Estimates for ideal, clean interfaces

With ML-predicted r²SCAN+rVV10, we obtain for the Ti₃Ge(110)/Lu₂WO₆(101) interface (remark: this method failed a lab check: work of separation) a W_sep of 2.6 J/m^2. Calculations on I-4 Zr3Te(101) on P-6m2 TaN(10-11) with ML-predicted r²SCAN+rVV10 yield a W_sep of 3.32 J/m^2.